A fitted model's guesses for real and hypothetical materials (not simulated directly).

crystal	space group	theory	magnetic moment [μ_B/atom]
CuPdGa	Cm	ML-r2SCAN meta-GGA	0.00